Task: estimate the ML-r²SCAN result for GeAg$_2$Si$_2$ in I4/mmm, No. 139.
Answer: ratio of absorption cross-section to particle volume for a small sphere suspended in water at wavelengths of 400 to 700 nm 11.8 μm²/μm³

Q: What does ML-r²SCAN give for Ni$_3$Al$_2$Si$_3$ in Pmmn, No. 59?
A: The ratio of absorption cross-section to particle volume for a small sphere suspended in water at wavelengths of 400 to 700 nm is 13.4 μm²/μm³.

Task: estimate the ML-r²SCAN result for Mn$_2$CuAl$_3$ in Cmmm, No. 65.
Answer: ratio of absorption cross-section to particle volume for a small sphere suspended in water at wavelengths of 400 to 700 nm 14.6 μm²/μm³

Q: What does ML-r²SCAN give for Hf$_3$Pt$_2$In$_3$ in Immm, No. 71?
A: The ratio of absorption cross-section to particle volume for a small sphere suspended in water at wavelengths of 400 to 700 nm is 12.9 μm²/μm³.

Task: estimate the ML-r²SCAN result for Rh2RuAg8 in Immm.
Answer: ratio of absorption cross-section to particle volume for a small sphere suspended in water at wavelengths of 400 to 700 nm 17.1 μm²/μm³

Task: estimate the ML-r2SCAN+rVV10 result for MgTlHg$_6$Pt$_3$ in P$\bar{4}$m2, No. 115.
Answer: ratio of absorption cross-section to particle volume for a small sphere suspended in water at wavelengths of 400 to 700 nm 16.7 μm²/μm³

Q: What does ML-r²SCAN give for Mo4Cr3 in I4/mmm?
A: The ratio of absorption cross-section to particle volume for a small sphere suspended in water at wavelengths of 400 to 700 nm is 7.77 μm²/μm³.

Q: What does ML-r²SCAN give for MnPd$_5$Zn$_6$ in Immm, No. 71?
A: The ratio of absorption cross-section to particle volume for a small sphere suspended in water at wavelengths of 400 to 700 nm is 24.6 μm²/μm³.

Task: estimate the ML-r²SCAN result for Mg$_{10}$Mn$_3$Cu$_3$ in P$\bar{6}$2m, No. 189.
Answer: ratio of absorption cross-section to particle volume for a small sphere suspended in water at wavelengths of 400 to 700 nm 13.8 μm²/μm³

Q: What does ML-r²SCAN give for Y$_2$Ni$_3$PdSc$_4$ in P$\bar{4}$m2, No. 115?
A: The ratio of absorption cross-section to particle volume for a small sphere suspended in water at wavelengths of 400 to 700 nm is 19.0 μm²/μm³.

Task: estimate the ML-r²SCAN result for Ce$_5$Mg$_{41}$ in I4/m, No. 87.
Answer: ratio of absorption cross-section to particle volume for a small sphere suspended in water at wavelengths of 400 to 700 nm 12.5 μm²/μm³

Task: estimate the ML-r²SCAN result for LaIr2Zn5 in Immm.
Answer: ratio of absorption cross-section to particle volume for a small sphere suspended in water at wavelengths of 400 to 700 nm 18.0 μm²/μm³

Task: estimate the ML-r²SCAN result for BaCu$_3$Ge$_2$ in P6$_3$/mmc, No. 194.
Answer: ratio of absorption cross-section to particle volume for a small sphere suspended in water at wavelengths of 400 to 700 nm 23.0 μm²/μm³

Q: What does ML-r²SCAN give for V$_3$Fe$_5$Zn$_2$ in I4/mmm, No. 139?
A: The ratio of absorption cross-section to particle volume for a small sphere suspended in water at wavelengths of 400 to 700 nm is 10.3 μm²/μm³.

Task: estimate the ML-r2SCAN+rVV10 result for Hf$_2$Zr$_3$N$_2$Te$_4$ in R$\bar{3}$m, No. 166.
Answer: ratio of absorption cross-section to particle volume for a small sphere suspended in water at wavelengths of 400 to 700 nm 14.8 μm²/μm³

Q: What does ML-r²SCAN give for Sr$_4$Pd$_5$ZnAs$_6$ in Immm, No. 71?
A: The ratio of absorption cross-section to particle volume for a small sphere suspended in water at wavelengths of 400 to 700 nm is 19.0 μm²/μm³.

Q: What does ML-r²SCAN give for Nd5Pt2Bi in R3m?
A: The ratio of absorption cross-section to particle volume for a small sphere suspended in water at wavelengths of 400 to 700 nm is 18.8 μm²/μm³.

Task: estimate the ML-r²SCAN result for Sm$_3$Zr$_2$ScNi$_4$ in Cm, No. 8.
Answer: ratio of absorption cross-section to particle volume for a small sphere suspended in water at wavelengths of 400 to 700 nm 15.1 μm²/μm³

Task: estimate the ML-r²SCAN result for PuOs$_2$B$_2$ in I4/mmm, No. 139.
Answer: ratio of absorption cross-section to particle volume for a small sphere suspended in water at wavelengths of 400 to 700 nm 12.7 μm²/μm³

Q: What does ML-r²SCAN give for LaCu$_2$B$_2$ in Fddd, No. 70?
A: The ratio of absorption cross-section to particle volume for a small sphere suspended in water at wavelengths of 400 to 700 nm is 17.9 μm²/μm³.

Task: estimate the ML-r²SCAN result for Ca2SrRh9 in R-3m.
Answer: ratio of absorption cross-section to particle volume for a small sphere suspended in water at wavelengths of 400 to 700 nm 14.6 μm²/μm³

Q: What does ML-r²SCAN give for Ba$_3$Ag$_4$Si$_4$ in Immm, No. 71?
A: The ratio of absorption cross-section to particle volume for a small sphere suspended in water at wavelengths of 400 to 700 nm is 22.4 μm²/μm³.

Task: estimate the ML-r²SCAN result for Ca$_6$Al$_5$Ge$_3$N$_9$ in C2/m, No. 12.
Answer: ratio of absorption cross-section to particle volume for a small sphere suspended in water at wavelengths of 400 to 700 nm 8.56 μm²/μm³

Task: estimate the ML-r²SCAN result for PrSi$_2$Ge$_2$ in Amm2, No. 38.
Answer: ratio of absorption cross-section to particle volume for a small sphere suspended in water at wavelengths of 400 to 700 nm 10.8 μm²/μm³

Q: What does ML-r²SCAN give for SrPtCuPb in R3m, No. 160?
A: The ratio of absorption cross-section to particle volume for a small sphere suspended in water at wavelengths of 400 to 700 nm is 26.9 μm²/μm³.

Task: estimate the ML-r²SCAN result for Zr6As2S in C2/m.
Answer: ratio of absorption cross-section to particle volume for a small sphere suspended in water at wavelengths of 400 to 700 nm 14.8 μm²/μm³

Task: estimate the ML-r²SCAN result for Bi$_2$Rh$_3$GeSi$_4$ in P$\bar{4}$m2, No. 115.
Answer: ratio of absorption cross-section to particle volume for a small sphere suspended in water at wavelengths of 400 to 700 nm 13.8 μm²/μm³

Task: estimate the ML-r²SCAN result for Ba3Sr2As5Sn in P-6m2.
Answer: ratio of absorption cross-section to particle volume for a small sphere suspended in water at wavelengths of 400 to 700 nm 9.3 μm²/μm³

Task: estimate the ML-r2SCAN+rVV10 result for SrLaPd in Cmcm, No. 63.
Answer: ratio of absorption cross-section to particle volume for a small sphere suspended in water at wavelengths of 400 to 700 nm 32.8 μm²/μm³

Q: What does ML-r²SCAN give for Mg$_7$Ga$_5$ in C2/m, No. 12?
A: The ratio of absorption cross-section to particle volume for a small sphere suspended in water at wavelengths of 400 to 700 nm is 5.58 μm²/μm³.

Q: What does ML-r²SCAN give for CuSn3Pd3Au4Se15 in Cm?
A: The ratio of absorption cross-section to particle volume for a small sphere suspended in water at wavelengths of 400 to 700 nm is 15.2 μm²/μm³.

Q: What does ML-r²SCAN give for In8Fe3Cu3 in Pnna?
A: The ratio of absorption cross-section to particle volume for a small sphere suspended in water at wavelengths of 400 to 700 nm is 11.4 μm²/μm³.